Crystal, Method, Remark, Formation energy [eV/atom]
non-crystalline In2O3-GeO2-Ga2O3 (molar ratio 48.4:36.1:15.6), ML-r2SCAN+rVV10, a learned potential made the glass, -1.82
a-Ca39Zr22Ta21Ti18, ML-r²SCAN, a learned potential made the glass, 0.29
non-crystalline Se88Ge9Ga3, ML-r2SCAN+rVV10, a learned potential made the glass, -0.03
non-crystalline ZrO2-Y2O3-HfO2 (molar ratio 45.5:19.8:34.7), ML-r2SCAN+rVV10, a learned potential made the glass, -3.77
a-B20Mo70Si10, ML-r²SCAN, a learned potential made the glass, 0.00
non-crystalline Ta2O5-GeO2-Al2O3 (molar ratio 41.6:40:18.4), ML-r2SCAN+rVV10, a learned potential made the glass, -2.74
amorphous Si51Hf49 oxide, ML-r2SCAN+rVV10, a learned potential made the glass, -3.29
a-Co76Hf17Al5B2, ML-r²SCAN, a learned potential made the glass, -0.07
non-crystalline HfO2-ZrO2-SiO2-Ta2O5 (molar ratio 39.4:31.1:25.9:3.6), ML-r2SCAN+rVV10, a learned potential made the glass, -3.44
non-crystalline Ge38Te32Sb30, ML-r2SCAN+rVV10, a learned potential made the glass, 0.10
non-crystalline S47Ba33As20, ML-r2SCAN+rVV10, a learned potential made the glass, -1.36
amorphous Sn77Hf23 oxide, ML-r2SCAN+rVV10, a learned potential made the glass, -2.18
non-crystalline Si0.42B0.3P0.17La0.11O0.9N0.65, ML-r2SCAN+rVV10, a learned potential made the glass, -2.05
non-crystalline P2O5-MgO-GeO2 (molar ratio 39.9:36.4:23.8), ML-r2SCAN+rVV10, a learned potential made the glass, -2.44
non-crystalline Te72Ge19Sn9, ML-r2SCAN+rVV10, a learned potential made the glass, 0.04
non-crystalline Al2O3-ZrO2 (molar ratio 72.4:27.6), ML-r2SCAN+rVV10, a learned potential made the glass, -3.30